Approximate values from a learned model for possibly hypothetical materials:

ML-r²SCAN run on MgTiO3 (Pnma), (102) surface finished: ionization potential = 7.06 eV
ML-r2SCAN+rVV10 run on Rb2InAsSe (110) surface (Pbcm) finished: ionization potential = 2.69 eV
ML-r²SCAN run on Sr2Ag2O3 (I4/mmm), (001) surface finished: ionization potential = 4.65 eV
ML-r2SCAN+rVV10 run on AgBI4 (010) surface (Cmcm) finished: ionization potential = 6.00 eV
ML-r2SCAN+rVV10 run on LiBaYBr6 (0001) surface (P-31c) finished: ionization potential = 7.64 eV
ML-r²SCAN run on MgO (Fm-3m), (311) surface finished: ionization potential = 5.09 eV
ML-r2SCAN+rVV10 run on CdMg2O3 (331) surface (Fd-3m) finished: ionization potential = 5.00 eV
ML-r²SCAN run on Li2(N3)Cl (10-14) surface (R-3m) finished: ionization potential = 6.35 eV
ML-r²SCAN run on CuAlCl4 (P-42c), (112) surface finished: ionization potential = 5.80 eV
ML-r2SCAN+U run on CaMnCr4O8 (Fd-3m), (100) surface finished: ionization potential = 4.10 eV
ML-r²SCAN run on PoW2O8 (0001) surface (P-3m1) finished: ionization potential = 8.82 eV
ML-r2SCAN+rVV10 run on Gd3YO6 (111) surface (Ia-3) finished: ionization potential = 5.44 eV